A machine-learned model estimated all of the following values to approximate the stated functional; they are not calculations or measurements. Some random noise has been added.

In this work, the segregation energy (minimum dopant energy over interface sites minus its energy within the semiconductor) for one In atom in place of a host Si atom where Ni4B3 meets Si(001) (remark: an idealized interface) at the ML-estimated r2SCAN level is about -1.3 eV.
ML-estimated r2SCAN segregation energy (minimum dopant energy over interface sites minus its energy within the semiconductor) for Mo at an interstitial site located at the Si(110)/Cr3Si boundary (remark: an idealized interface): -2.56 eV.
For the Ta_i defect at the junction of amorphous Al2Ti2O7 and Si(001) (remark: an idealized interface; a learned potential made the glass), ML-estimated r2SCAN gives the segregation energy (best interface site versus semiconductor bulk, negative values favour pile-up) as about 0.0 eV.
The value we adopt for the ML-estimated r2SCAN minimum segregation energy (interface minus semiconductor interior, at the most favourable site) of S at an interstitial site where BaSi (relaxed from COD 2311051) meets Ge(111) (remark: an idealized interface) is about -3.0 eV.
The ML-estimated r2SCAN prediction for the solute segregation energy (energy with the dopant at its preferred interface site less that with it in the semiconductor) of NbIr on Si(110) with the Co_i defect at the interface (remark: an idealized interface) is -1.9 eV.
The ML-estimated r2SCAN prediction for the segregation energy of the H_i defect at the junction of MoAl5 (relaxed from COD 1522874) and Si(111) (remark: an idealized interface) is -0.9 eV.
Applied to Mg on a host lattice site at the interface of Ge(001) with an overlayer of Bi (arsenic type) (remark: an idealized interface), ML-estimated r2SCAN gives the segregation energy per atom (most stable interface position minus a position inside the semiconductor) as -0.9 eV.
Next is Cr at an interstitial site in the interfacial region of Cd/SiGe(110) (remark: an idealized interface), where ML-estimated r2SCAN puts the interface segregation energy (referenced to the dopant inside the semiconductor, negative if the best interface site attracts it) at -0.5 eV.
If ML-estimated r2SCAN is used for Ga on the Si sublattice at the boundary between Si(111) and a film of ScNi2Ga (remark: an idealized interface), the resulting bulk-to-interface segregation energy is about -1.2 eV.
Applied to a single As atom replacing Ge at the buried interface of NbGe2 (CrSi2 type)-covered Ge(110) (remark: an idealized interface), ML-estimated r2SCAN gives the bulk-to-interface transfer energy (dopant energy at the best interface site minus that in the semiconductor) as -1.02 eV.
Within ML-estimated r2SCAN, the energy of segregation (dopant at the optimal interface site minus dopant in the semiconductor) for a single Cr interstitial at the interface of ZrSi2 (C49) on Ge(111) (remark: an idealized interface) comes to -2.6 eV.
What does ML-estimated r2SCAN give for the best-site segregation energy (interface minus semiconductor interior) of a single Ti interstitial at the boundary between SiGe(110) and a film of V3Si (remark: an idealized interface)? about -1.79 eV.
